Estimates, from a fitted model

For each compound: ML-estimated atomic volume Ω [Å³]; ML-estimated thermal conductivity [W/(m K)]; ML-estimated bulk modulus [GPa]; ML-estimated formation enthalpy [eV/atom]; ML-estimated Debye temperature θ_D [K]
InN2Na3 | 15.40 4.61 55 -0.15 382
In2FeHf6 | 20.7 11.1 110 -0.27 235
PtK2C4O4 | 17.67 2.51 22 -1.04 231
Tl2Tm | 25.5 18.1 59 -0.36 154
CdAs2H4O4 | 12.74 1.50 27 -0.91 243
Nd0.97Lu0.03OI | 25.2 2.58 39 -2.98 202
Be3Rb2Ca2F12 | 14.21 1.66 38 -3.71 359
Li0.4Na0.6 | 31.8 77 8 -0.02 200
Sr3AuN | 27.3 10.0 46 -0.68 214
Na3B3H16N2 | 9.41 2.41 16 -0.32 376
MoW3Pr2O12 | 13.00 2.81 120 -2.63 373
CdLi2Sb6I6O14 | 20.3 1.30 37 -1.34 218
ZnNa4S3O12 | 12.40 1.42 44 -1.94 404
La3Al2HO8 (#62) | 12.03 3.29 140 -3.44 470
Li3S2Sn4 | 22.6 2.71 35 -0.64 252
SrRu4O4 | 12.51 4.56 170 -1.15 381
AsSr2TaO7 (#14) | 14.50 1.52 90 -2.88 381
SnH | 20.6 11.7 22 0.15 209
OH8C6IP2 | 13.09 2.19 8 -0.07 202
La2GaCuSe5 | 23.8 0.92 65 -1.51 246
Re6KO8Br3 | 18.12 2.81 45 -1.38 207
MgNa2H4 | 12.36 4.88 30 -0.29 571
Ni2TlTe2 | 22.4 12.4 43 -0.22 162
Mn6O19Sr6Zn | 11.68 2.39 140 -2.51 484